Machine-learning estimates, not calculations

surrogate DFT-HSE06 run on low quartz (silica), vanadium at an interstitial site neighboring an O vacancy (remark: shallow levels aren't counted) finished: transition level ε(0/+1) measured from the VBM = 5.23 eV
ML-predicted HSE06 run on anatase (TiO2), S-on-O substitution directly beside the Ge_Ti substitutional defect finished: energy gain upon Ge_Ti(0) + S_O(+6) → Ge_Ti–S_O(+6) = 0.52 eV
ML-HSE06 run on sapphire (Al2O3), Si on O's site next to Zn on Al's site finished: binding energy of the +3 complex = 3.18 eV
ML-estimated HSE06 run on 3C-SiC, complex of a Sn atom occupying a Si site and a vacant Si site finished: binding energy for Sn_Si(0) + v_Si(+1) → Sn_Si–v_Si(+1) = 0.26 eV
estimated HSE06 run on baddeleyite-type HfO2, Li_i defect in the first coordination shell of the W-on-Hf substitution (remark: shallow levels aren't counted) finished: thermodynamic charge transition level (0/-2) from the valence band = 5.14 eV
ML-estimated HSE06 run on crystalline InGaZnO4, with Ga and Zn ordered in rows, As on the O sublattice and the N_O substitutional defect side by side finished: complex binding energy with E_F at mid-gap = 1.76 eV
estimated HSE06 run on β-Si3N4, C on N's site next to In on Si's site (remark: shallow levels aren't counted) finished: ε(+1/0) referenced to the valence band edge = 0.37 eV
surrogate r2SCAN run on ZnSe (F-43m), W migration by the vacancy mechanism, zinc-blende, on Zn's site, paired with a vacancy of Zn, charge 0 finished: hopping barrier for long-range diffusion = 1.98 eV
surrogate HSE06 run on zinc-blende GaSb, Na substituting for Ga next to Si at a site normally held by Sb finished: binding energy at E_F = mid-gap = -0.27 eV
ML-estimated HSE06 run on diamond (C), O_C substitutional defect directly beside an extra K atom between lattice sites (remark: shallow levels aren't counted) finished: position of the +1/0 level above the VBM = 2.34 eV
ML-predicted HSE06 run on bixbyite Sc2O3, Cu_i-Mn_i pair finished: binding energy of the +5 complex = -1.11 eV
estimated HSE06 run on wurtzite AlN, C_N-Mn_Al pair (remark: shallow levels aren't counted) finished: transition level above valence band (-1/-2) = 3.82 eV
surrogate HSE06 run on hexagonal La2O3, substitutional Al on the La site and substitutional As on the O site side by side finished: binding energy (positive if they attract) (Al_La(0) + As_O(+3) → Al_La–As_O(+3)) = 1.69 eV
estimated HSE06 run on bulk 2H-WSe2, P_Se-Zn_W pair finished: complex binding energy for total charge -2 = -0.16 eV
surrogate r2SCAN run on Si (Fd-3m), Cl migration by the interstitial mechanism, diamond-cubic, charge -1 finished: migration barrier = 1.13 eV
surrogate HSE06 run on β-Ga2O3 (C2/m), sodium atom at an interstitial site beside lithium at a gallium site finished: energy lowering upon pairing, Li_Ga(-2) + Na_i(+1) → Li_Ga–Na_i(-1) = 1.63 eV
ML-HSE06 run on antiferrodistortive SrTiO3, B on Ti's site next to Mg on Ti's site finished: binding energy of the neutral pair = 0.77 eV
ML-predicted HSE06 run on bixbyite In2O3, V_In-C_i complex finished: pair binding energy (v_In(-1) + C_i(+2) → v_In–C_i(+1)) = 5.41 eV
ML-HSE06 run on hafnon, HfSiO4, Sn_Si-Y_Hf complex (remark: shallow levels aren't counted) finished: 0/-1 charge-state transition energy above the VBM = 0.55 eV
ML-estimated HSE06 run on SiGe, ordered as zinc blende (the real alloy is random), O occupying one Si site next to the N-on-Ge substitution (remark: shallow levels aren't counted) finished: energy of the 0/-1 transition below the conduction band bottom = 0.25 eV
ML-estimated HSE06 run on cubic BN, nearest-neighbor pair of a Mn atom at an interstitial site and the N vacancy (remark: shallow levels aren't counted) finished: transition level above valence band (0/-1) = 5.08 eV
surrogate HSE06 run on Ge (Fd-3m), Ta_Ge bound to a nearest-neighbour Ge vacancy in the +1 charge state, diamond-cubic finished: hopping barrier for long-range diffusion = 1.67 eV
ML-HSE06 run on zinc-blende CdTe, 1NN complex of I substituting for Te with K on the Cd sublattice finished: binding energy evaluated at mid-gap = 0.61 eV
ML-estimated HSE06 run on monoclinic ZrO2, Ag-on-Zr substitution and substitutional Ge on the Zr site side by side finished: binding energy (positive if they attract) (between neutral defects) = 0.67 eV
surrogate r2SCAN run on GeO2 (P42/mnm), Se interstitial with charge +6, rutile finished: migration enthalpy = 1.92 eV
estimated HSE06 run on bixbyite Y2O3, complex of a vacant O site and the Be_Y substitutional defect at nearest-neighbour separation finished: binding energy for Be_Y(0) + v_O(+2) → Be_Y–v_O(+2) = 1.38 eV
surrogate r2SCAN run on Ru (P63/mmc), P migration by the vacancy mechanism, hcp, on Ru's site, paired with a vacancy of Ru finished: migration barrier = 1.75 eV
ML-estimated HSE06 run on HfZrO4 (Pc), Al_Zr-Be_i complex, an ordered alloy finished: charge-neutral pair binding energy = 3.94 eV
ML-HSE06 run on zinc-blende InP, substitutional Zr on the In site immediately neighbouring a single Sb atom replacing In (remark: shallow levels aren't counted) finished: ε(+2/+1) − E_V = 1.19 eV
ML-HSE06 run on zinc-blende GaP (F-43m), H interstitial beside a Sr atom occupying a Ga site (remark: shallow levels aren't counted) finished: transition level below conduction band (0/-2) = 0.32 eV
ML-r2SCAN run on ZrN (Fm-3m), Zr-site Pt with an adjacent Zr vacancy, rock-salt finished: hopping barrier for long-range diffusion = 3.68 eV
estimated HSE06 run on zinc-blende GaAs (F-43m), Mn on the Ga sublattice next to a single Ga atom replacing As (remark: shallow levels aren't counted) finished: ε(0/-1) − E_V = 0.5 eV